Estimates, from a fitted model

# ML-estimated linear coefficient of thermal expansion [10⁻⁶/K]; ML-estimated bulk modulus [gigapascals]; ML-estimated hardness [HV]; ML-estimated melting point [K]; ML-estimated Young's modulus [GPa]
Na2Dy3C8 is 14, 75, 525, 1735, 100
BaYb2Ti3S10 is 14, 65, 324, 1474, 80
Ta0.8Fe1.2 is 9, 240, 1738, 1982, 272
InAlO3 [Pna21] is 7.3, 200, 1365, 2117, 241
Na3YbS3O12 is 15, 47, 360, 1042, 65
Nd0.9Tb0.1 is 13, 33, 53, 1239, 42.7
rhodium tribromide (RhBr3) is 23, 24, 174, 730, 35.1
AlNO3 [C2/c] is 20, 50, 329, 786, 81
SH is 30, 7.8, 65, 258, 12.7
Ti2BS is 9, 160, 1085, 2249, 270
Au0.15Li0.85 [Im-3m] is 35, 23, 55, 656, 22.0
RbGaGeO4 is 12, 49, 497, 1417, 64
CsBaBr3 is 38, 18, 32.0, 1038, 21.4
Yb2S2O is 12, 100, 422, 1800, 102
Fe3Si0.9P0.1 is 12, 170, 680, 1533, 205
Br0.9Pt0.1 is 35, 11, 83, 392, 16.7